crystal; space group; case; functional; remark; result
Ba₃Al₂(PO₄)₄; P2₁/c; -; ML-HSE06; -; ε_inf 2.64
Sn₄Bi₂TeSe; Fmm2; -; ML-r2SCAN+rVV10; -; modulus of rigidity 19.4 GPa
NiMg₃; Pnma; Mg–Ni antisite pair, charge: 0; ML-r²SCAN; -; swap energy ΔE_swap for two nearby atoms 1.45 eV
CoSn₂ deposited on 4H-SiC(000-1); -; -; ML-r2SCAN with HSE06 band edges; this method failed a lab check; electron barrier height 1.59 eV